Approximate values from a learned model for materials that may not exist:

Calculations on amorphous Si29B13N22H36 (at.%, density 1.830 g/cm³) with ML-r2SCAN+rVV10 (remark: a learned potential made the glass) yield a Young's modulus of 61 GPa. With ML-r2SCAN, we obtain for amorphous Co55B23P22 (remark: a learned potential made the glass; the modulus is about 15% above a fully relaxed glass's) a Young's modulus of 188 GPa.